{"compound": "orthorhombic Sr2Lu2O5", "space_group": "Pnma", "method": "ML-HSE06", "estimated band gap [eV]": 4.33}
{"compound": "monoclinic KAgAl2V4O14", "space_group": "P2", "method": "ML-HSE06", "estimated band gap [eV]": 3.77}
{"compound": "tetragonal SrGeOSe", "space_group": "P4/nmm", "method": "ML-HSE06", "estimated band gap [eV]": 1.29}
{"compound": "trigonal NaTlSnF6", "space_group": "P312", "method": "ML-HSE06", "estimated band gap [eV]": 5.50}
{"compound": "tetragonal RbNa2AsO4", "space_group": "I-42m", "method": "ML-HSE06", "estimated band gap [eV]": 5.40}
{"compound": "LiUO3Cl", "space_group": "Pnma", "method": "ML-HSE06", "estimated band gap [eV]": 3.81}
{"compound": "In3Sn13Rh3C2", "space_group": "Pmmn", "method": "ML-HSE06", "estimated band gap [eV]": 0.00}
{"compound": "CaMgTeSe", "space_group": "P63mc", "method": "ML-HSE06", "estimated band gap [eV]": 2.73}
{"compound": "tetragonal KTbS4", "space_group": "P4/nbm", "method": "ML-HSE06", "remark": "4f levels left out", "estimated band gap [eV]": 1.99}
{"compound": "triclinic C5H7I3N2", "space_group": "P-1", "method": "ML-evGW0", "estimated band gap [eV]": 3.36}
{"compound": "tetragonal Zn3O2I2", "space_group": "P-4m2", "method": "ML-DD-RSH-CAM with spin-orbit coupling", "estimated band gap [eV]": 3.17}
{"compound": "cubic Mg4Mn9Ni3O16", "space_group": "Pm-3n", "method": "ML-HSE06", "estimated band gap [eV]": 2.31}
{"compound": "monoclinic LiBa2LaSe4", "space_group": "P2/m", "method": "ML-HSE06", "estimated band gap [eV]": 2.19}
{"compound": "rhombohedral BaZrSb2", "space_group": "R3m", "method": "ML-HSE06", "estimated band gap [eV]": 0.00}
{"compound": "monoclinic (C2H10N2)Cl2", "space_group": "C2/m", "method": "ML-HSE06", "estimated band gap [eV]": 6.73}
{"compound": "Zn2GaF7", "space_group": "P-1", "method": "ML-HSE06", "estimated band gap [eV]": 6.41}
{"compound": "trigonal K3Ba4CaPdF15", "space_group": "P-3m1", "method": "ML-HSE06", "estimated band gap [eV]": 4.19}
{"compound": "CaSnF6·2H2O", "space_group": "P21/c", "method": "ML-HSE06", "estimated band gap [eV]": 7.21}
{"compound": "trigonal Na3Ti2Mn3InCl18", "space_group": "P3m1", "method": "ML-HSE06", "estimated band gap [eV]": 2.12}
{"compound": "tetragonal Sr2Ir3InSn4", "space_group": "P-4m2", "method": "ML-HSE06", "estimated band gap [eV]": 0.00}
{"compound": "monoclinic Yb3In3Ni4O12", "space_group": "C2/m", "method": "ML-HSE06", "estimated band gap [eV]": 0.15}
{"compound": "LiLaSi2B12", "space_group": "R3m", "method": "ML-HSE06", "estimated band gap [eV]": 1.81}
{"compound": "tetragonal La4BiCSe2", "space_group": "P-4", "method": "ML-HSE06", "estimated band gap [eV]": 0.00}
{"compound": "BaY2Cr2TiO9", "space_group": "P-1", "method": "ML-HSE06", "estimated band gap [eV]": 3.56}